Estimates from a network trained on simulations for real and hypothetical materials

compound; space group; case; theory; remark; result
AgGa3Zn2Te4Se5; P1, #1; -; ML-DD-r2SCANH with spin-orbit coupling; -; predicted bandgap energy 1.64 eV
interface of GaAs0.6875P0.1875Sb0.125 with Si0.46875Ge0.4375Sn0.09375 (substrate: Ge(110)); -; -; ML-HSE06 with spin–orbit coupling; this method failed a lab check; valence band offset (GaAs0.6875P0.1875Sb0.125 relative to Si0.46875Ge0.4375Sn0.09375) -0.22 eV
Ge2Si; R3, #146; -; ML-r²SCAN; -; shear modulus of elasticity 60 GPa
TiO7N2; I2_12_12_1, #24; (112) surface plane; ML-r2SCAN+rVV10; -; ionization energy 8.26 eV
Cu; P63/mmc; dilute As solute; ML-r²SCAN; -; solution energy relative to the elemental solute 0.28 eV
W; Im-3m; dilute La solute; ML-r²SCAN; -; solution energy relative to the elemental solute 4.82 eV
rhombohedral indium monoselenide (0001)/rhombohedral bismuth (0001) stack; -; -; ML-r2SCAN+rVV10; this method failed a lab check; work of interfacial separation 0.30 J/m2
ML bismuth oxybromide/vanadium disulfide interface; -; -; ML-r2SCAN+rVV10; -; unrelaxed work of separation W_sep 0.25 J/m2
WCu2BeS3O3; I-42m, #121; -; ML-HSE06; -; ε_inf 5.58
CdLiKH4; P6_3, #173; -; ML-r2SCAN and HSE06; -; ε_inf 2.90
P63/mmc Co(10-10) on Pbam Ca2SnO4(111); -; -; ML-r2SCAN+rVV10; this method failed a lab check; work of interfacial separation 1.62 J/m2
titanium monoantimonide in contact with InGaP2 (001); -; -; ML-r²SCAN; -; γ_int 0.23 J/m2
largely disordered CaSr/a-ZrO2 stack; -; -; ML-r²SCAN; a learned potential made the glass; unrelaxed work of separation 3.63 J/m2
GdLiP4O12; C2/c, #15; -; ML-HSE06; -; ε_inf 2.55
NbLa2O4; P4/n, #85; -; ML-r2SCAN, quasi-harmonic to first order; -; r²SCAN orientation-averaged coefficient of linear thermal expansion at 300 K 7.0 ppm/°C
Ni; P6_3/mmc, #194; dilute Ag impurity; ML-r²SCAN; -; solution energy relative to the elemental solute 1.21 eV